Machine-learning estimates, not calculations

| formula | symmetry | case | method | result |
|---|---|---|---|---|
| m-ZrO2 | - | complex of Cu at an interstitial site and Cl at an interstitial site | ML-predicted DFT-HSE06 | complex binding energy (isolated defects minus complex) for Cl_i′ + Cu_i• -> (Cl_i-Cu_i)× 0.75 eV |
| 4H-SiC | - | complex of a Be substitutional on Si and an Ag substitutional on Si | surrogate DFT-HSE06 | complex binding energy (isolated defects minus complex) for Ag_Si• + Be_Si× -> (Ag_Si-Be_Si)• 0.91 eV |
| InGaZnO4 | P2/m | B on Ga's site next to O on In's site, an ordered alloy | ML-estimated DFT-HSE06 | complex binding energy (isolated defects minus complex) for B_Ga× + O_In× -> (B_Ga-O_In)× 0.42 eV |
| α-quartz SiO2 | P3221 | Al on Si's site next to Sc on Si's site | surrogate DFT-HSE06 | complex binding energy (isolated defects minus complex) for Fermi level at the valence band maximum 0.77 eV |
| orthorhombic HfO2 | Pca2_1 | complex of a Si substitutional on Hf and a Fe substitutional on Hf | ML-DFT-HSE06 | complex binding energy (isolated defects minus complex) for Fe_Hf× + Si_Hf× -> (Fe_Hf-Si_Hf)× 0.38 eV |
| BN | F-43m | B on N's site next to Se on N's site | ML-predicted DFT-HSE06 | complex binding energy (isolated defects minus complex) for B_N× + Se_N• -> (B_N-Se_N)• 0.51 eV |
| θ-Al2O3 | C2/m | complex of Li at an interstitial site and a Si substitutional on Al | estimated DFT-HSE06 | complex binding energy (isolated defects minus complex) for Si_Al′ + Li_i• -> (Si_Al-Li_i)× 1.41 eV |
| ZB InP | - | complex of a Se substitutional on P and an As substitutional on In | ML-estimated DFT-HSE06 | complex binding energy (isolated defects minus complex) for As_In× + Se_P• -> (As_In-Se_P)• 0.59 eV |
| alpha-SnO | P4/nmm | interstitial Mn next to interstitial vanadium (V, which isn't a vacancy) | estimated DFT-HSE06 | complex binding energy (isolated defects minus complex) for Mn_i•• + vanadium_i•• -> (Mn_i-vanadium_i)•••• -0.3 eV |
| beta-Ga2O3 | - | complex of a Hf substitutional on Ga and a Hf substitutional on Ga | surrogate DFT-HSE06 | complex binding energy (isolated defects minus complex) for Fermi level at the host's own trapped hole's level -0.32 eV |
| anatase TiO2 | - | complex of a Zn substitutional on Ti and a Mn substitutional on Ti | ML-DFT-HSE06 | complex binding energy (isolated defects minus complex) for Fermi level at the host's own trapped hole's level 0.12 eV |
| sinoite (Si2N2O) | - | complex of a S substitutional on O and a B substitutional on Si | estimated DFT-HSE06 | complex binding energy (isolated defects minus complex) for neutral defects 1.95 eV |
| 2H-MoS2 | - | complex of Cu at an interstitial site and a P substitutional on S | ML-predicted DFT-HSE06 | complex binding energy (isolated defects minus complex) for P_S′ + Cu_i• -> (P_S-Cu_i)× 0.82 eV |
| wurtzite GaN | P63mc | Sn on Ga's site next to interstitial Li | ML-estimated DFT-HSE06 | complex binding energy (isolated defects minus complex) for Sn_Ga• + Li_i• -> (Sn_Ga-Li_i)•• -0.45 eV |
| monoclinic ordered Hf0.5Zr0.5O2 | Pc | complex of Be at an interstitial site and a Li substitutional on Hf, atomically ordered alloy | ML-estimated DFT-HSE06 | complex binding energy (isolated defects minus complex) for Li_Hf′′′ + Be_i× -> (Li_Hf-Be_i)′′′ 0.72 eV |
| sphalerite-type CdTe | - | complex of an Al substitutional on Cd and an Ag substitutional on Cd | ML-estimated DFT-HSE06 | complex binding energy (isolated defects minus complex) for Fermi level at the valence band maximum 0.18 eV |
| cubic Y2O3 | Ia-3 | complex of Be at an interstitial site and a Ge substitutional on Y | ML-predicted DFT-HSE06 | complex binding energy (isolated defects minus complex) for Ge_Y′ + Be_i•• -> (Ge_Y-Be_i)• 1.64 eV |
| hexagonal La2O3 | P-3m1 | Hf on La's site next to In on La's site | surrogate DFT-HSE06 | complex binding energy (isolated defects minus complex) for neutral defects 0.39 eV |
| bixbyite In2O3 | Ia-3 | Ag on In's site next to Mg on In's site | surrogate DFT-HSE06 | complex binding energy (isolated defects minus complex) for Ag_In′ + Mg_In′ -> (Ag_In-Mg_In)′′ -0.08 eV |
| tetragonal HfSiO4 | I4_1/amd | complex of Na at an interstitial site and a Ti substitutional on Hf | ML-predicted DFT-HSE06 | complex binding energy (isolated defects minus complex) for Ti_Hf× + Na_i• -> (Ti_Hf-Na_i)• 0.38 eV |
| cubic GaAs | - | complex of H at an interstitial site and a Li substitutional on Ga | surrogate DFT-HSE06 | complex binding energy (isolated defects minus complex) for neutral defects 2.37 eV |
| wurtzite AlN | P63mc | W on Al's site next to interstitial N | ML-estimated DFT-HSE06 | complex binding energy (isolated defects minus complex) for W_Al•• + N_i× -> (W_Al-N_i)•• 2.11 eV |
| diamond-cubic Ge | Fd-3m | complex of Cr at an interstitial site and Bi at a substitutional site | estimated DFT-HSE06 | complex binding energy (isolated defects minus complex) for Fermi level at the conduction band minimum 0.21 eV |
| cubic Sc2O3 | - | complex of a Zr substitutional on Sc and a Sn substitutional on Sc | ML-DFT-HSE06 | complex binding energy (isolated defects minus complex) for Fermi level at the conduction band minimum 0.11 eV |